Neural-network predictions for known or invented materials.

Formula; Space group; Theory; Result
tetragonal V3Cd2GaO8; #88; ML-HSE06; high-frequency dielectric constant 4.4
ZnZrS3; R-3; ML-r2SCAN; r2SCAN high-frequency relative permittivity 9
monoclinic Sm8Ti6GeO25; #15; ML-r2SCAN; r2SCAN high-frequency relative permittivity 5.4
monoclinic SrPd(SeO3)2; #15; ML-HSE06; high-frequency dielectric constant 3.4
monoclinic AgSn11O24; #8; ML-r2SCAN; high-frequency dielectric constant 5.2
mullite-type Ga2Al2Bi2O9; -; ML-r2SCAN; high-frequency dielectric constant 4.1
monoclinic FeScO3; #8; ML-HSE06; high-frequency dielectric constant 4.7
tetragonal LiTlZn2O4; #121; ML-HSE06; high-frequency dielectric constant 4.4
triclinic VCoPbO6; #2; ML-HSE06; high-frequency dielectric constant 6.5
monoclinic LaGaGeO5; #15; ML-HSE06; high-frequency dielectric constant 3.6
tetragonal Na2GaBSe4; #82; ML-r2SCAN; high-frequency dielectric constant 5.3
orthorhombic Mg2TiS4; #74; ML-HSE06; high-frequency dielectric constant 6.5